Estimates, from a fitted model

For each compound: ML-estimated direct gap [eV]; ML-estimated formation enthalpy [eV/at.]
Hg₃Se₂F₂: 2.97 -0.89
S₉Sb₁₀Se₅Te₄Tl₆: 0.90 -0.30
silver cadmium indium sulfide AgCd₃InS₅: 2.28 -0.65
K2Eu3CoSn2S9: 1.98 -1.44
Dy₂CBr₂: 1.49 -1.55
FePC₃I₅O₂: 1.85 -0.32
zinc hydride ZnH₂: 5.02 0.04
B₁.₁Sb₀.₉Te₀.₀₀₃: 1.84 0.15
Si₀.₀₅₉Ge₀.₉₂₆Sn₀.₀₀₄₅N₀.₀₁₀₅: 0.81 0.01
Sr₀.₇₅Eu₀.₂₅ErCuSe₃: 2.03 -1.74
barium lanthanum aluminum sulfide Ba₃LaAlS₆ (space group R3̄c, no. 167): 3.37 -2.23
Sr₀.₃Zn₀.₇TmCuSe₃: 2.06 -1.35
Zn₄GeN₄: 2.44 -0.26
scandium indium nitride Sc₀.₉In₀.₁N: 2.04 -1.93
WZnSe3: 1.17 -0.59
K₂ZnC₂S₆: 3.84 -0.64
CuH₃C₅Br₂I₂N: 1.63 -0.02
Sr₀.₇₅Ba₀.₂₅TmCuSe₃: 2.24 -1.74
rhodium bismuth selenide Rh₁.₆Bi₀.₄Se₃: 0.39 -0.45
Ag24IrS20Ti3: 1.34 -0.35
CuIn0.9Al0.1Se2 (space group I-42d): 1.08 -0.55
SiInAgSe₄: 2.32 -0.53
Ta0.74Hf0.26N0.5S1.5: 1.21 -1.32
La₂NbCu₂Te₂O₄: 1.35 -2.25